Predictions of a model fitted to DFT for possibly hypothetical materials (not first-principles results):

| Formula | Symmetry | Theory | Hydrostatic bulk modulus [GPa] |
|---|---|---|---|
| Fe2RuNi | Pmmm | ML-r²SCAN | 209 |
| Ba2Pd4GaBi3 | P-4m2 | ML-r²SCAN | 71 |
| CdTi2MgLi4O8 | P2/c | ML-r²SCAN | 127 |
| Zr2TmYCa4O12 | P63/mmc | ML-r²SCAN | 134 |
| SrSn5Te6 | C2/m | ML-r²SCAN+rVV10 | 43 |
| PdRh2Ir | Pmmn | ML-r²SCAN | 276 |
| CoMgLa2O6 | R-3 | ML-r²SCAN+U | 165 |
| AuRh3Ca | P21/m | ML-r²SCAN | 141 |